Machine-learning estimates, not calculations

Calcium substituting for aluminum paired with a nitrogen atom at an interstitial site in wurtzite AlN was studied in estimated HSE06 (remark: shallow levels aren't counted), where its ε(-1/-2) referenced to the valence band edge equals 3.42 eV.

A complex of a Ba_C substitution and a Ti_Si substitution in 4H-SiC was studied in ML-predicted HSE06 (remark: shallow levels aren't counted), where its ε(+2/+1) − E_V equals 0.89 eV.

Within ML-predicted HSE06, As on Si's site next to interstitial Si in beta-Si3N4 (remark: shallow levels aren't counted) is found to have a transition level above valence band (+3/+1) of 1.37 eV.

Within ML-HSE06, In substituting for Cu next to Sn replacing a Cu atom in cuprite Cu2O (remark: shallow levels aren't counted) is found to have a thermodynamic charge transition level (+1/0) from the valence band of 1.48 eV.

A complex of a F_O substitution and indium on the hafnium site in HfZrO4 (Pc) (an ordered alloy) was studied in ML-predicted HSE06 (remark: shallow levels aren't counted), where its transition level above valence band (+1/0) equals 0.44 eV.

A single La atom replacing Si immediately neighbouring the O monovacancy in hafnon, HfSiO4 was studied in ML-predicted HSE06 (remark: shallow levels aren't counted), where its (0/-1) level measured from the valence band maximum equals 4.53 eV.

Within surrogate HSE06, B at a site normally held by W paired with C substituting for S at nearest-neighbour distance in bulk 2H-WS2 (remark: shallow levels aren't counted) is found to have a transition level above valence band (0/-1) of 0.46 eV.

The nearest-neighbour configuration of substitutional Ca on the Zn site and the Zr_Zn substitutional defect in zinc-blende ZnS was studied in ML-predicted HSE06 (remark: shallow levels aren't counted), where its +1/0 charge-state transition energy above the VBM equals 2.31 eV.

The Lu_Si-Li_i pair in α-quartz SiO2 was studied in ML-predicted HSE06 (remark: shallow levels aren't counted), where its thermodynamic charge transition level (0/-2) from the valence band equals 7.43 eV.

A complex of a Ta_La substitution and an extra, interstitial K atom in hexagonal La2O3 (P-3m1) was studied in ML-predicted HSE06 (remark: shallow levels aren't counted), where its ε(+1/-1) − E_V equals 4.83 eV.

Br occupying one O site as a nearest neighbour of substitutional Li on the Ge site in rutile GeO2 was studied in ML-HSE06 (remark: shallow levels aren't counted), where its thermodynamic -1/-2 level above the valence band equals 1.82 eV.

Within surrogate HSE06, one F atom in place of a host Se atom adjacent to a single F atom replacing Se in 2H-WSe2 (P63/mmc) (remark: shallow levels aren't counted) is found to have a +2/+1 thermodynamic level (from VBM) of 0.5 eV.

A single Mn interstitial as a nearest neighbour of the F-on-O substitution in c-In2O3 was studied in surrogate HSE06 (remark: shallow levels aren't counted), where its transition level above valence band (+4/+3) equals 0.91 eV.

Within ML-predicted HSE06, the N_O-V_N complex in orthorhombic Si2N2O (remark: shallow levels aren't counted) is found to have a +2/+1 thermodynamic level (from VBM) of 1 eV.

Within ML-HSE06, the Ge_C-Sc_C complex in diamond (C) (remark: shallow levels aren't counted) is found to have an energy of the +1/0 transition above the valence band top of 2.7 eV.

Within surrogate HSE06, the nearest-neighbour configuration of a single Fe interstitial and the Mg_O substitutional defect in rock-salt MgO (remark: shallow levels aren't counted) is found to have an energy of the +7/+6 transition above the valence band top of 0.7 eV.